ML-hybrid DFT (HSE06) gives rhombohedral MgBe4Te5(11-20) surface (R3m) (from the bulk band edges) an ionization potential of 5.40 eV.
ML-DFT (r2SCAN) gives trigonal K4PtHf4O12(10-13) surface (P-3m1) (from the bulk band edges) an ionization potential of 4.96 eV.
ML-hybrid DFT (HSE06) predicts that triclinic PbZr15O32(001) surface (P1) (from the bulk band edges) has an ionization potential of 8.07 eV.
ML-DFT (r2SCAN) gives trigonal BaPdTeO6(11-20) surface (P312) (from the bulk band edges) an ionization potential of 7.02 eV.
ML-hybrid DFT (HSE06) gives the (112) face of monoclinic KMoO(P2O7) (P2_1/c) (from the bulk band edges) an ionization potential of 7.95 eV.
ML-hybrid DFT (HSE06) gives the (0001) surface of Be3V2S8 (R-3m) (from the bulk band edges) an ionization potential of 6.81 eV.
ML-r2SCAN+U predicts that the (210) surface of NaPrMo2O8 (I-4) (from the bulk band edges) (remark: 4f levels left out) has an ionization potential of 7.82 eV.
ML-r2SCAN+rVV10 predicts that triclinic Y4Mg4ON2Se5BrF(001) surface (P-1) (from the bulk band edges) has an ionization potential of 5.95 eV.
ML-DFT (r2SCAN) gives the (001) surface of CuGaTeSe (I212121) (from the bulk band edges) an ionization potential of 4.80 eV.
ML-hybrid DFT (HSE06) gives monoclinic Sr5P8(10-1) surface (C2/m) (from the bulk band edges) an ionization potential of 4.26 eV.
ML-r2SCAN+rVV10 gives the (031) surface of Ba5Si2P6 (Pbam) (from the bulk band edges) an ionization potential of 2.67 eV.
ML-DFT (r2SCAN) gives monoclinic Ag2MgSiS4(010) surface (Pc) (from the bulk band edges) an ionization potential of 6.24 eV.
ML-DFT (r2SCAN) gives trigonal Fr2TiF6(10-12) surface (P-3m1) (from the bulk band edges) an ionization potential of 8.71 eV.
ML-DFT (r2SCAN) predicts that cubic CsY3F10(111) surface (Fm-3m) (from the bulk band edges) has an ionization potential of 8.76 eV.
ML-r2SCAN+rVV10 predicts that monoclinic KRbGe2Se5(22-1) surface (C2) (from the bulk band edges) has an ionization potential of 5.49 eV.
ML-hybrid DFT (HSE06) predicts that monoclinic SrCaMgP2O8(010) surface (C2/c) (from the bulk band edges) has an ionization potential of 7.85 eV.
ML-r2SCAN+rVV10 predicts that triclinic C20H32CdN4O6Se2(110) surface (P-1) (from the bulk band edges) has an ionization potential of 5.79 eV.
ML-DFT (r2SCAN) gives cubic B3GaP4(100) surface (P-43m) (from the bulk band edges) an ionization potential of 5.36 eV.
ML-hybrid DFT (HSE06) predicts that orthorhombic NiV2O6(110) surface (Pbcn) (from the bulk band edges) has an ionization potential of 9.13 eV.
ML-DFT (r2SCAN) gives orthorhombic CaSc2Te4(100) surface (Pnma) (from the bulk band edges) an ionization potential of 4.52 eV.
ML-hybrid DFT (HSE06) gives orthorhombic Ca2PdF6(100) surface (Cmce) (from the bulk band edges) an ionization potential of 8.69 eV.
ML-DFT (r2SCAN) gives trigonal CaMgSb2As2O12(01-11) surface (P-3) (from the bulk band edges) an ionization potential of 8.17 eV.
ML-hybrid DFT (HSE06) predicts that triclinic C14H30IrN2O16(100) surface (P-1) (from the bulk band edges) has an ionization potential of 6.17 eV.
ML-r2SCAN+rVV10 predicts that rhombohedral MgIn2Se4(0001) surface (R-3m) (from the bulk band edges) has an ionization potential of 5.24 eV.
ML-hybrid DFT (HSE06) gives natisite-type Na2TiGeO5(103) surface (from the bulk band edges) an ionization potential of 6.98 eV.
ML-r2SCAN+rVV10 gives monoclinic Sr5CaS6(131) surface (C2/m) (from the bulk band edges) an ionization potential of 4.82 eV.
ML-r2SCAN+U gives Tutton salt Cs2Mn(SO4)2·6H2O(10-2) surface (from the bulk band edges) an ionization potential of 5.26 eV.
ML-hybrid DFT (HSE06) gives the (310) face of monoclinic CuHgO(SO4) (C2/c) (from the bulk band edges) an ionization potential of 8.27 eV.
ML-DFT (r2SCAN) predicts that the (211) surface of ScN (Fm-3m) (from the bulk band edges) has an ionization potential of 3.41 eV.
ML-r2SCAN+U predicts that monoclinic Lu2Bi3N3O12(20-1) surface (P2_1/m) (from the bulk band edges) has an ionization potential of 6.18 eV.
ML-DFT (r2SCAN) predicts that monoclinic SrTe2O5(110) surface (C2/c) (from the bulk band edges) has an ionization potential of 5.84 eV.
ML-DFT (r2SCAN) gives tetragonal GePSe3(101) surface (P4_2/mnm) (from the bulk band edges) an ionization potential of 5.43 eV.